Approximate values from a learned model for materials that may not exist (not simulated directly).

Calculations on orthorhombic GeP₂ [Pbam, No. 55] (temp. 300 K) with ML-r2SCAN+rVV10 yield an isochoric heat capacity of 1.67 MJ/(m³ K).